Properties predicted by machine learning for real and hypothetical materials (not calculations).

formula	theory	remark	work of adhesion (W_ad) [J/m2]
bilayer black tellurium	ML-r2SCAN+rVV10	this method failed a lab check	0.352